Machine-learning estimates.

| Crystal | Space group | Case | Functional | Remark | Result |
|---|---|---|---|---|---|
| trigonal Sr3Nb6VCrO14 | P-3m1 | (01-12) surface plane | an ML model of the study of adsorption in HSE06 (starting from r2SCAN+rVV10's structures) | - | ΔE_ads(CO) at the HSE06 level -1.86 eV |
| monoclinic Al2Rh2Bi | C2/c | - | ML-r²SCAN | - | ħω_p 3.34 eV |
| trigonal CaGa2H2 | P-3m1 | - | ML-r²SCAN | - | electron-phonon resistivity at 300 K 27.9 μΩ·cm |
| Bi2AsS2 | C2/m | (20-3) surface, from the bulk band edges | ML-HSE | - | E_vac − E_VBM 4.87 eV |
| I41/amd Sn(101) on Fd-3m Ca2Nb2O7(110) | - | - | ML-r2SCAN+rVV10 | this method failed a lab check | interface separation energy 0.50 J m-2 |
| trigonal Ca2Bi2Se5 | P-3m1 | Bi interstitial, at the defect's most favorable μ limit | ML-r2SCAN+rVV10 with HSE06 band edges | further charges may be stable | defect formation energy at mid-gap 1.19 eV |
| monoclinic AgAl | P21/m | (12-1) surface plane | ML-RPBE | - | E_ads of CH3 (RPBE) 0.68 eV |
| cubic KRaEuWO6 | F-43m | - | ML-r2SCAN+U | without LO-TO splitting | highest-frequency Γ mode without LO–TO splitting 829 cm⁻¹ |
| hexagonal ZrMo3P4 | P-6m2 | neutral P monovacancy, P-rich conditions | ML-r²SCAN | - | ΔEf 2.93 eV |
| monoclinic Ca3CdTe4O16 | P2 | Te interstitial | ML-HSE | further charges may be stable | donor level (+/0) above Ev 3.08 eV |
| Pm-3m SrTl(110) on Fm-3m NiO(100) | - | - | ML-r2SCAN+rVV10 with HSE06 band edges | this method failed a lab check | n-type Schottky barrier height 2.38 eV |
| rhombohedral Cs3Sc3NpS8 | R-3m | - | ML-r2SCAN+rVV10 | - | shear modulus 25.6 GPa |
| orthorhombic YScTe3 | Cmcm | (010) surface plane | ML-RPBE | - | ΔE_C (RPBE) 4.27 eV |
| CoRh6Pd | C2/m | Pd and Rh on each other's sites, charge: 0 | ML-r²SCAN | - | energy cost of swapping two nearby atoms -0.15 eV |
| monoclinic RbNa7Co2S6 | Cc | - | ML-r²SCAN | without LO-TO splitting | highest-frequency Γ mode without LO–TO splitting 341 cm⁻¹ |
| triclinic Y3HfS(SH)11 | P1 | - | ML-r2SCAN+rVV10 | - | shear modulus 10.7 GPa |
| orthorhombic Pd(O2)F5 | Immm | - | ML-r2SCAN+rVV10 | - | estimated energy band gap 0.00 eV |
| Ba3Ti2O7 | I4/mmm | - | ML-r2SCAN0 | - | optical permittivity ε_opt 4.52 |
| monoclinic CaBi2Se4 | Pm | (011) surface plane | ML-RPBE | - | E_ads of OH (RPBE) 0.55 eV |
| TiS3 monolayer on an In(101) electrode | - | - | ML-r2SCAN+rVV10 with HSE06 band edges | this method failed a lab check | n-type Schottky barrier height 0.18 eV |
| interface of HgMgS (Hg content 56.25%) with InPSb (Sb content 18.75%) grown on GaAs(001) | - | - | ML-HSE06+SOC | this method failed a lab check | CBM of InP0.8125Sb0.1875 relative to Hg0.5625Mg0.4375S 0.42 eV |
| PbF2(110)/Si(110) junction | - | - | ML-r2SCAN+rVV10 with HSE06 band edges | - | VBM of PbF2 relative to Si -3.12 eV |
| Cr2NbN2 | C2/m | (110) surface | ML-r2SCAN+rVV10 | - | vacuum work function 3.85 eV |
| Cr2TiSe4 | C2/m | - | ML-r²SCAN | without LO-TO splitting | highest-frequency Γ mode without LO–TO splitting 285 cm⁻¹ |